Surrogate-model predictions

1. monoclinic HfO2 (P21/c), C on O's site next to Cd on Hf's site: estimated hybrid DFT (HSE06) Eb ((C_O–Cd_Hf)[2+] formed from C_O[4+] + Cd_Hf[2−], positive if bound) 3.27 eV
2. 3C-SiC (F-43m), Sc on Si's site next to a vacancy of Si: ML-hybrid DFT (HSE06) Eb ((Sc_Si–V_Si)[+] formed from Sc_Si[0] + V_Si[+], positive if bound) 1.02 eV